Calculated results with some random noise added

We ran approximate HSE06 on Lu on Hf's site next to N on O's site in monoclinic HfO2 (space group P21/c) and found that its binding energy of the complex (energy cost of separating the pair) for neutral pair from neutral constituents is 1.69 eV.
When the C–O complex (C<sub>i</sub>–O<sub>i</sub>) in 4H-carborundum is calculated with approximate HSE06, the E(+2/+1) - E<sub>VBM</sub> is 1.12 eV.
When the N–vacancy complex (N<sub>Se</sub>–V<sub>W</sub>) in 2H-tungsten(IV) selenide is calculated with approximate HSE06 (remark: N_Se–v_W(0) is lower with its parts further apart; at or just beyond a band edge in HSE06), the E(+1/0) - E<sub>VBM</sub> is 0.08 eV.
When the Al–Mn complex (Al<sub>Ga</sub>–Mn<sub>Ga</sub>) in wurtzite gallium(III) nitride is calculated with approximate HSE06, the binding energy of the complex (energy cost of separating the pair) for neutral pair from neutral constituents is 0.24 eV.
When the Cl–O complex (Cl<sub>S</sub>–O<sub>S</sub>) in 2H-molybdenum(IV) sulfide (space group P6<sub>3</sub>/mmc) is calculated with approximate HSE06, the binding energy of the complex (energy cost of separating the pair) for neutral pair from neutral constituents is 0.16 eV.
When Cu diffusing interstitially in tetragonal ordered In<sub>0.5</sub>Ga<sub>0.5</sub>As (space group P-4m2) (ordered zinc-blende, singly positive) is calculated with approximate HSE06 (remark: The lowest form's or the saddle's largest moves, in the smaller cell and then in HSE06, add up to over 0.8 Å, so HSE06's value is less sure), the E<sub>mig</sub> within the (0 0 1) plane is 0.41 eV.
When Be on Ga's site next to a vacancy of Ga in beta-Ga2O3 (space group C2/m) is calculated with approximate HSE06 (remark: Be_Ga–v_Ga can rearrange into a lower defect), the E<sub>CBM</sub> - E(-2/-3) is 2.04 eV.
When F migration by the interstitial mechanism in Ge (space group Fd-3m) (diamond-cubic, charge -1) is calculated with approximate r²SCAN, the E<sub>m</sub> (3D) is 1.13 eV.
We ran approximate HSE06 on the Ca–H complex (Ca<sub>Al</sub>–H<sub>i</sub>) in α-aluminium oxide (space group R-3c) and found that its binding energy of the complex (energy cost of separating the pair) for Ca<sub>Al</sub><sup>×</sup> + H<sub>i</sub><sup>•</sup> ⇌ (Ca<sub>Al</sub>–H<sub>i</sub>)<sup>•</sup> is 0.81 eV.
When the Mg–vacancy complex (Mg<sub>In</sub>–V<sub>P</sub>) in cubic indium(III) phosphide (space group F-43m) is calculated with approximate HSE06 (remark: at or just beyond a band edge in HSE06), the acceptor ionization energy (0/-1) is 1.51 eV.
We ran approximate HSE06 on Ga on Si's site next to interstitial Na in α-quartz SiO2 (space group P3221) and found that its binding energy of the complex (energy cost of separating the pair) for Ga<sub>Si</sub>′ + Na<sub>i</sub><sup>•</sup> ⇌ (Ga<sub>Si</sub>–Na<sub>i</sub>)<sup>×</sup> is 1.38 eV.
When the In–S complex (In<sub>Si</sub>–S<sub>Si</sub>) in diamond cubic elemental silicon is calculated with approximate HSE06, the binding energy of the complex (energy cost of separating the pair) for In<sub>Si</sub>′ + S<sub>Si</sub><sup>••</sup> ⇌ (In<sub>Si</sub>–S<sub>Si</sub>)<sup>•</sup> is 1.89 eV.